Estimated by a model fitted to DFT

surrogate r2SCAN+rVV10 run on P63/mmc Ru (0001)/P6/mmm LaGa2 (0001) interface finished: work of interfacial separation = 3.85 J m-2